Estimates, from a fitted model

# ML-estimated band gap [electron volts]; ML-estimated formation enthalpy [eV/atom]; ML-estimated high-frequency dielectric constant; ML-estimated nanoindentation hardness [GPa]; ML-estimated linear thermal expansion coefficient [10⁻⁶/K]
In<sub>1.8</sub>Cu<sub>0.2</sub>Se<sub>2.5</sub>: 1.3 -0.59 7.4 1.90 11
GaAs<sub>0.93</sub>Bi<sub>0.07</sub>: 1.0 -0.38 12 6.0 6.1
SrPr<sub>0.5</sub>Y<sub>1.5</sub>O<sub>4</sub>: 5.3 -3.65 3.9 7.0 11
Sc0.1Ga0.9N: 3.5 -0.83 5.1 14.7 4.7
K<sub>2</sub>InAl<sub>0.3</sub>Ga<sub>0.7</sub>Te<sub>4</sub>: 1.7 -0.83 6.4 1.09 28
Al<sub>3</sub>Mn<sub>6</sub>Sm<sub>3</sub>Sb<sub>6</sub>As<sub>4</sub>: 0.33 -0.63 13 2.99 13
Na<sub>2</sub>ZnSi<sub>0.6</sub>Ge<sub>1.4</sub>Se<sub>6</sub>: 2.5 -0.76 5.3 2.13 16
Zn<sub>3</sub>LaSb<sub>3</sub> (space group P6<sub>3</sub>/mmc): 0.06 -0.49 18 2.56 13
Sr3Mo3ClO8: 0.9 -2.53 5.6 6.6 11
Sc(CuS)3: 1.1 -0.96 9 2.87 13
KNa<sub>0.25</sub>Rb<sub>0.75</sub>CrO<sub>4</sub>: 2.8 -2.06 3.0 1.86 31
CdH4N2: 3.5 -0.15 3.0 2.33 17
Dy<sub>0.05</sub>Ga<sub>0.95</sub>Cl<sub>3</sub>: 5.6 -1.44 2.7 0.92 25
Cu<sub>3</sub>Sb<sub>0.88</sub>Sn<sub>0.12</sub>S<sub>4</sub>: 0.9 -0.31 10 2.39 10
In1.1Ga0.9HgSe4: 1.7 -0.58 7.5 1.81 9
Ta<sub>2</sub>CuF<sub>12</sub>: 4.1 -3.07 2.2 2.98 19
Sr3Bi(VO4)3: 2.6 -2.72 4.0 4.41 9
NbNO<sub>4</sub>: 3.1 -1.46 4.1 2.85 19
Ge<sub>0.61</sub>SePb<sub>0.39</sub>: 0.8 -0.39 14 1.02 14
K<sub>2</sub>Ba<sub>0.75</sub>Ni<sub>1.25</sub>O<sub>3</sub>: 2.2 -1.71 3.3 2.90 23
MgTi1.3Si0.7O5: 3.9 -3.20 3.8 8.9 8.0
LiCaN0.9S0.1: 2.2 -0.88 4.9 5.3 16
CoMnBa<sub>2</sub>H<sub>6</sub>Se<sub>7</sub>: 2.1 -0.82 4.9 1.66 17
Pb<sub>0.2</sub>Hg<sub>0.8</sub>Se: 0.75 -0.26 13 0.58 14